A machine-learned model estimated all of the following values to approximate the stated functional; they are not calculations or measurements. Some random noise has been added.

When Pb(001) deposited over Zr impurities at 7.3e14 cm⁻² on LiNbO3(11-20) (remark: this method failed a lab check: a work of adhesion's change between two substrates) is treated with ML-predicted r²SCAN+rVV10, the impurity-modified work of separation is 1.2 J/m².
For a film of Pd(001) on polar orthorhombic hafnia-structured ZrO2(110) with 0.56 ML of O at the interface (remark: this method failed a lab check: a work of adhesion's change between two substrates), the ML-predicted r²SCAN+rVV10 relaxed film-substrate work of separation is about 1.55 J/m².
For the Sn(Al)-N(O) associate in theta-aluminum oxide, the E_bind (positive = bound) for neutral defects expected from ML-predicted DFT-HSE06 is 4.7 eV.
Here the film-substrate work of separation (including relaxation, with the impurity remaining on the surface where it is more stable) for Cu(111) on IrO2(101) with O at a dose of 6.1e14 cm^-2 trapped beneath the film (remark: this method has passed no lab check, and failed one on pairs that react) is given by ML-predicted r²SCAN+rVV10 as 2.2 J/m².
